Estimated by a model fitted to DFT

1. P-421c Pd4Se(001) on C2/m TaSb2(001): ML-estimated r2SCAN+rVV10 W_sep 4 J/m2
2. CuAl2(101) (I4/mcm)/Cu3AsS4(010) (Pmn21): ML-estimated r2SCAN+rVV10 (remark: this method failed a lab check: work of separation) W_sep 1.8 J/m2
3. Ce(001)/RuB2(210) (ruthenium diboride structure): ML-estimated r2SCAN+rVV10 (remark: this method has passed no lab check, and failed one on pairs that react) W_sep 3.8 J/m2
4. Ni2In3(10-10) (P-3m1)/NbBO4(110) (I41/amd): ML-estimated r2SCAN+rVV10 (remark: this method failed a lab check: work of separation) W_sep 1.1 J/m2
5. Nb3B4(001) (Immm)/MgGeN2(100) (Pna21): ML-estimated r2SCAN+rVV10 (remark: this method failed a lab check: work of separation) W_sep 2.9 J/m2
6. Co(0001) (P63/mmc)/Rh(111) (Fm-3m): ML-estimated r2SCAN+rVV10 W_sep 4.6 J/m2
7. P42/mnm IrO2(110) on P63/mmc Zr(10-10): ML-estimated r2SCAN+rVV10 W_sep 6.3 J/m2
8. Cr(110) (Im-3m)/SrBiO3(010) (P21/c): ML-estimated r2SCAN+rVV10 (remark: this method failed a lab check: work of separation) W_sep 4 J/m2
9. Na(110) (Im-3m)/RuAl(100) (Pm-3m): ML-estimated r2SCAN+rVV10 W_sep 1.8 J/m2
10. SrTl(100) (Pm-3m)/RbCaF3(100) (Pm-3m): ML-estimated r2SCAN+rVV10 (remark: this method failed a lab check: work of separation) W_sep 0.5 J/m2
11. TaN(100) (Fm-3m)/BaTiO3(100) (Amm2): ML-estimated r2SCAN+rVV10 (remark: this method failed a lab check: work of separation) W_sep 2.1 J/m2
12. BaSiF6(11-20) (R-3m)/In4Sn3O12(001) (P-1): ML-estimated r2SCAN+rVV10 W_sep 0.4 J/m2
13. LuMg(100) (Pm-3m)/TaP(103) (I41md): ML-estimated r2SCAN+rVV10 W_sep 3.1 J/m2
14. Ca(111)/IrO2(110) (rutile structure): ML-estimated r2SCAN+rVV10 (remark: this method has passed no lab check, and failed one on pairs that react) W_sep 4.5 J/m2
15. P-6m2 MoP(0001) on R-3m BaGeF6(01-12): ML-estimated r2SCAN+rVV10 (remark: this method failed a lab check: work of separation) W_sep 1 J/m2
16. P6/mmm NbB2(0001) on Pn-3m SiC2N4(111): ML-estimated r2SCAN+rVV10 (remark: this method failed a lab check: work of separation) W_sep 2.2 J/m2